# Predictions of a model fitted to DFT for real and hypothetical materials

## Cs7Rb7Pd8F32 in Pmmm
ML-r2SCAN meta-GGA results
effective mass of holes: 9 m₀

## La₂InN₃ in C2/c, #15
ML-r2SCAN meta-GGA results
effective mass of holes: 1.3 m₀